Surrogate-model predictions

surrogate r2SCAN+rVV10 run on TaSi₂ (101̄1)/Fe₃C (010) interface finished: work of separation = 4.44 J m⁻²
surrogate r2SCAN+rVV10 run on HoHg (100)/ZnGa₂Te₄ (100) interface (remark: this method failed a lab check: work of separation) finished: work of separation = 2.03 J m⁻²
surrogate r2SCAN+rVV10 run on ZrGe (110)/TmMg (100) interface finished: work of separation = 2.51 J m⁻²
surrogate r2SCAN+rVV10 run on Ni₂In₃ (011̄1)/RuAl (100) interface finished: work of separation = 4.16 J m⁻²
surrogate r2SCAN+rVV10 run on Cu₂ZnGeTe₄ (100)/CaNb₂O₄ (100) interface finished: work of separation = 1.31 J m⁻²
surrogate r2SCAN+rVV10 run on Fm-3m HfO2(111) on P63mc GaN(10-10) finished: work of separation = 1.75 J m⁻²
surrogate r2SCAN+rVV10 run on Zr₅Si₃ (0001)/Nb₂GaC (0001) interface finished: work of separation = 4.4 J m⁻²
surrogate r2SCAN+rVV10 run on F-43m GaP(110) on Pnma CaSnO3(001) finished: work of separation = 1.4 J m⁻²